Machine-learning estimates for real and hypothetical materials:

- Co-Zr-P metallic glass (12 at.% Zr and 8 at.% P, balance Co): ML-DFT (r2SCAN) (remark: a learned potential made the glass) density 8.25 g/cm³
- amorphous Ge44Te37Se19: ML-r2SCAN+rVV10 (remark: a learned potential made the glass) density 5.20 g/cm³
- Ti-Zr-Fe metallic glass (29 at.% Zr and 16 at.% Fe, balance Ti): ML-DFT (r2SCAN) (remark: a learned potential made the glass) density 5.70 g/cm³
- a-(Al0.84La0.16)2O3: ML-r2SCAN+rVV10 (remark: a learned potential made the glass) density 3.83 g/cm³
- amorphous Y70Mo24La6 oxide: ML-r2SCAN+rVV10 (remark: a learned potential made the glass) density 5.50 g/cm³
- amorphous Sn83Mg17 oxide: ML-r2SCAN+rVV10 (remark: a learned potential made the glass) density 6.18 g/cm³
- a-B-Ta-Lu-O (cation ratio B:Ta:Lu = 67:28:5): ML-r2SCAN+rVV10 (remark: a learned potential made the glass) density 4.39 g/cm³
- Fe-B-Co-Ta metallic glass (33 at.% B, 23 at.% Co and 10 at.% Ta, balance Fe): ML-DFT (r2SCAN) (remark: a learned potential made the glass) density 9.04 g/cm³
- amorphous Si88Zn6Al6 oxide: ML-r2SCAN+rVV10 (remark: a learned potential made the glass) density 2.34 g/cm³
- Fe-P-Co metallic glass (13 at.% P and 13 at.% Co, balance Fe): ML-DFT (r2SCAN) (remark: a learned potential made the glass) density 7.46 g/cm³
- a-La-Nb-Ta-O (cation ratio La:Nb:Ta = 50:38:12): ML-r2SCAN+rVV10 (remark: a learned potential made the glass) density 5.94 g/cm³
- a-Zr-La-Ta-O (cation ratio Zr:La:Ta = 68:23:9): ML-r2SCAN+rVV10 (remark: a learned potential made the glass) density 5.97 g/cm³
- amorphous Pt62Ga25Si13 oxide: ML-r2SCAN+rVV10 (remark: a learned potential made the glass) density 6.55 g/cm³
- a-Se-Sb-Si (27 at.% Sb and 18 at.% Si, balance Se): ML-r2SCAN+rVV10 (remark: a learned potential made the glass) density 4.33 g/cm³
- a-Si-Ba-Zr-O (cation ratio Si:Ba:Zr = 45:41:14): ML-r2SCAN+rVV10 (remark: a learned potential made the glass) density 4.28 g/cm³
- a-(Y0.82La0.18)2O3: ML-r2SCAN+rVV10 (remark: a learned potential made the glass) density 5.29 g/cm³
- a-Te-Se-Ge (11 at.% Se and 7 at.% Ge, balance Te): ML-r2SCAN+rVV10 (remark: a learned potential made the glass) density 5.51 g/cm³
- a-Co-B-P (29 at.% B and 21 at.% P, balance Co): ML-DFT (r2SCAN) (remark: a learned potential made the glass) density 6.76 g/cm³
- a-In-Si-Zn-O (cation ratio In:Si:Zn = 81:11:8): ML-r2SCAN+rVV10 (remark: a learned potential made the glass) density 6.35 g/cm³
- a-Te-Se-Ge (32 at.% Se and 14 at.% Ge, balance Te): ML-r2SCAN+rVV10 (remark: a learned potential made the glass) density 5.09 g/cm³
- glassy Ti–Zr–O (25.7 at.% Ti, 7.7 at.% Zr and 66.7 at.% O): ML-r2SCAN+rVV10 (remark: a learned potential made the glass) density 4.34 g/cm³
- glassy Al–Si–B–O–N (26.7 at.% Al, 10.3 at.% Si, 6 at.% B, 31.3 at.% O and 25.6 at.% N): ML-r2SCAN+rVV10 (remark: a learned potential made the glass) density 2.91 g/cm³
- amorphous Zn53Te40Zr4In3 oxide: ML-r2SCAN+rVV10 (remark: a learned potential made the glass) density 5.58 g/cm³
- Al-Hf metallic glass (44 at.% Hf, balance Al): ML-DFT (r2SCAN) (remark: a learned potential made the glass) density 8.77 g/cm³